Machine-learning estimates, not calculations

fcc Pt(110) on a L12 Ni$_3$Si(110) substrate
functional: ML-r2SCAN+rVV10
interfacial work of separation: 5.03 J m⁻²

P63/mmc Os(0001) on Fd-3m LuRh2(100)
functional: ML-r2SCAN+rVV10
interfacial work of separation: 4.28 J m⁻²

D0a TaNi$_3$(010) on a 1T-PtTe$_2$(0001) substrate
functional: ML-r2SCAN+rVV10
interfacial work of separation: 2.34 J m⁻²

tetragonal Mo$_5$Ge$_3$(110) on a hexagonal Dy(0001) substrate
functional: ML-r2SCAN+rVV10
interfacial work of separation: 3.43 J m⁻²

rhombohedral NaLuS$_2$(0001) on a tetragonal Ag$_2$BaGeS$_4$(100) substrate
functional: ML-r2SCAN+rVV10
interfacial work of separation: 0.29 J m⁻²

cubic Si(110) on a columbite CaNb$_2$O$_6$(100) substrate
functional: ML-r2SCAN+rVV10
interfacial work of separation: 0.48 J m⁻²

film of Sn(100) on Y$_2$SiO$_5$(001) (X2 oxyorthosilicate type)
functional: ML-r2SCAN+rVV10
remark: this method failed a lab check: a work of adhesion's change between two substrates
interfacial work of separation: 0.64 J m⁻²

orthorhombic NaAlF$_4$(010) on a rhombohedral Bi$_2$Se$_3$(0001) substrate
functional: ML-r2SCAN+rVV10
interfacial work of separation: 0.21 J m⁻²

xenotime TbPO$_4$(100) on a rhombohedral NaHoS$_2$(0001) substrate
functional: ML-r2SCAN+rVV10
interfacial work of separation: 0.46 J m⁻²

R-3m Bi2Te3(0001) on Pbcn AlTaO4(001)
functional: ML-r2SCAN+rVV10
interfacial work of separation: 0.27 J m⁻²

Pb(111) on YPO4(100) (zircon structure)
functional: ML-r2SCAN+rVV10
remark: this method failed a lab check: a work of adhesion's change between two substrates
interfacial work of separation: 0.44 J m⁻²

delafossite PtCoO$_2$(01$\bar{1}$2) on a tetragonal GeO$_2$(110) substrate
functional: ML-r2SCAN+rVV10
remark: this method failed a lab check: work of separation
interfacial work of separation: 1.72 J m⁻²

Pm-3m HoTl(111) on Fm-3m Cu(100)
functional: ML-r2SCAN+rVV10
interfacial work of separation: 2.39 J m⁻²

hexagonal BaAg$_5$(10$\bar{1}$0) on a hexagonal VB$_2$(10$\bar{1}$2) substrate
functional: ML-r2SCAN+rVV10
interfacial work of separation: 2.5 J m⁻²

α-Pt$_2$Si(112) on a cubic Fe$_3$O$_4$(100) substrate
functional: ML-r2SCAN+rVV10
interfacial work of separation: 1.85 J m⁻²

C2/m TiO(001) on Im-3 CoSb3(110)
functional: ML-r2SCAN+rVV10
remark: this method failed a lab check: work of separation
interfacial work of separation: 2.09 J m⁻²